A fitted model's guesses (not first-principles results)

With ML-DFT-HSE06, we obtain for the point defect Te_{Bi} in AlBiTe₃Y in No. 164 (remark: further charges may be stable) a (+1/0) level relative to the valence band maximum of 0.50 eV.
Calculations on v_{Ca} migration in CaN₄Sr₂W in No. 70 (ion charge: 2, path: the easiest) with ML-HSE06 on a learned potential's paths yield a migration barrier of 2.39 eV.
Calculations on GdSi on AlGaN2(10-10) with ML-DFT-r2SCAN yield an interface energy of 0.83 J/m2.
With ML-r2SCAN+rVV10 with HSE06 band edges, we obtain for P on Si's site in Ca2SiSe4 in Pnma (remark: further charges may be stable) a (+1/0) level relative to the valence band maximum of 2.06 eV.